Surrogate-model predictions

We ran ML-estimated r2SCAN+rVV10 on cubic LuPd(100) grown on trigonal TiS2(0001) (remark: this method failed a lab check: work of separation) and found that its work of separation (WoS) is 3.3 J m-2.
We ran ML-estimated r2SCAN+rVV10 on hexagonal PtSn(10-10) grown on scheelite-type CaZnF4(101) (remark: this method failed a lab check: work of separation) and found that its work of separation (WoS) is 0.8 J m-2.
When tetragonal VNi3(001) grown on rhombohedral Ni3S2(10-11) is calculated with ML-estimated r2SCAN+rVV10, the work of separation (WoS) is 3.4 J m-2.
We ran ML-estimated r2SCAN+rVV10 on trigonal Co2AlSi2(11-20) grown on tetragonal TiAl3(101) and found that its work of separation (WoS) is 3.2 J m-2.
We ran ML-estimated r2SCAN+rVV10 on hexagonal WC(10-10) grown on orthorhombic V6Si5(010) and found that its work of separation (WoS) is 4.3 J m-2.
When marcasite-type NiSb2(010) grown on α-CaF2(111) is calculated with ML-estimated r2SCAN+rVV10 (remark: this method failed a lab check: work of separation), the work of separation (WoS) is 0.2 J m-2.
When Fd-3m Pd13Te3(100) on F-43m YNiBi(100) is calculated with ML-estimated r2SCAN+rVV10 (remark: this method failed a lab check: work of separation), the work of separation (WoS) is 2.5 J m-2.
We ran ML-estimated r2SCAN+rVV10 on P63/mmc La(0001) on P3121 GaPO4(0001) (remark: this method failed a lab check: work of separation) and found that its work of separation (WoS) is 3.1 J m-2.
When orthorhombic ZrPtGe(100) grown on hexagonal MgB2(0001) is calculated with ML-estimated r2SCAN+rVV10, the work of separation (WoS) is 4.7 J m-2.
We ran ML-estimated r2SCAN+rVV10 on orthorhombic NiGe(001) grown on cubic HfO2(110) (remark: this method failed a lab check: work of separation) and found that its work of separation (WoS) is 1.1 J m-2.
We ran ML-estimated r2SCAN+rVV10 on R-3m B6O(0001) on R-3 MgPdF6(01-12) and found that its work of separation (WoS) is 5.4 J m-2.
When P4/nmm AgLaOS(001) on Cmc21 Cs2Se3(010) is calculated with ML-estimated r2SCAN+rVV10, the work of separation (WoS) is 0.9 J m-2.